A fitted model's guesses (not simulated directly)

[ML-r2SCAN] ThCrB3 in P21/m: universal anisotropy index A^U = 0.251
[ML-r²SCAN+rVV10] thallium carbodiimide in #2: universal anisotropy index A^U = 2.06
[ML-r2SCAN] LiBa3SbO6 in R-3c: universal anisotropy index A^U = 0.38
[ML-r2SCAN] cobalt diantimonide in #14: universal anisotropy index A^U = 0.58
[ML-r2SCAN] SbGa4Ag in #1: universal anisotropy index A^U = 1.66
[ML-r2SCAN] Ta2FePdIr2Ag2 in P-4m2: universal anisotropy index A^U = 2.41
[ML-r²SCAN+rVV10] Sm4Er2Co3Bi3S15 in #36: universal anisotropy index A^U = 0.239
[ML-r2SCAN] WMoRuPt in #47: universal anisotropy index A^U = 0.59
[ML-r²SCAN+rVV10] LaAl2P2 in #194: universal anisotropy index A^U = 0.32
[ML-r2SCAN] Ca4GeMgC2 in #187: universal anisotropy index A^U = 4.8
[ML-r2SCAN] W2Ga3 in #44: universal anisotropy index A^U = 0.29
[ML-r2SCAN] Ba2CePtO6 in #225: universal anisotropy index A^U = 0.64
[ML-r2SCAN] InSi3C3N in Pm: universal anisotropy index A^U = 0.227
[ML-r2SCAN] Sr6Al2InCu7 in #187: universal anisotropy index A^U = 0.36
[ML-r2SCAN] RhPt3Si2 in P-4m2: universal anisotropy index A^U = 0.82
[ML-r2SCAN] Sr2Ca10Mg2Ga5Au2 in #160: universal anisotropy index A^U = 0.37